# ML estimates for real and hypothetical materials

Within ML-r2SCAN, IrGe on GaAs(110) is found to have an interfacial energy of 0.95 J m⁻². amorphous Si25.5Al17.7O15.3N41.5 was studied in ML-r2SCAN with HSE06's shift (remark: a learned potential made the glass; this method failed a lab check), where its predicted Tauc band gap equals 4.73 eV. Co2MnGa (Fm-3m) was studied in ML-r2SCAN, where its predicted bandgap energy equals 0.00 eV. Within ML-r2SCAN, GdGaMgSnO6 (R3) is found to have a G-modulus of 83 GPa. H in an interstitial position (H_i) in Ga4SnSb2Te (I-42m) was studied in an ML model of the study of a defect (r2SCAN+rVV10, against HSE06's band edges) (remark: further charges may be stable), where its defect formation energy at mid-gap under the most favorable growth conditions equals 1.76 eV. SmRh (110) deposited on Ge2Sb2Te5 (0001) was studied in ML-r2SCAN+rVV10 with HSE06 band edges (remark: this method failed a lab check; 4f levels left out), where its n-type Schottky barrier equals 0.04 eV. Within ML-r2SCAN, BaLi2Ga3W2O12 (R-3m) is found to have a bulk modulus K of 176 GPa. Within ML-r2SCAN, RbCaVO4 (P21/m) is found to have a bulk modulus K of 37.9 GPa. A Te substitutional on As (TeAs) in PtAs2 (Pa-3) was studied in ML-r2SCAN with HSE06 band edges (remark: further charges may be stable), where its trap level Et − Ev (0/1−) equals 0.79 eV. Within ML-GW (G0W0@HSE06), LiNb2Fe3Se7 (P-3m1) is found to have a predicted bandgap energy of 0.37 eV. Within ML-HSE06+SOC, the junction between ZnO and Mg0.1875Cd0.25Zn0.5625O (substrate: Mg0.0625Zn0.9375O(0001)) (remark: this method failed a lab check) is found to have a conduction band offset of Mg0.1875Cd0.25Zn0.5625O with respect to ZnO of -0.32 eV. amorphous germanium-selenium-sulfur (6 at.% Ge, 41 at.% Se and 53 at.% S) was studied in ML-r2SCAN+D3 (remark: a learned potential made the glass), where its form. energy equals 0.03 eV/atom. a Co (0001) contact to MoSi2N4 monolayer was studied in ML-r2SCAN+rVV10 with HSE06 band edges (remark: this method failed a lab check), where its n-type Schottky barrier equals 0.40 eV. Within ML-r2SCAN, Ni3W on amorphous HfO2 (remark: a learned potential made the glass) is found to have a work of separation with slabs frozen at the interface geometry of 2.01 J m⁻². Within ML-r2SCAN+U, Sc2FeSbO7 (Imma) is found to have an effective mass of holes of 2.02 m0. Within an ML model of a dielectric-dependent hybrid+SOC, the junction between β-AlIn0.25Ga0.75O3 and β-AlGaO3 (substrate: β-Al0.75In0.5Ga0.75O3(001)) (remark: this method failed a lab check) is found to have a valence band offset of β-AlIn0.25Ga0.75O3 with respect to β-AlGaO3 of -0.04 eV.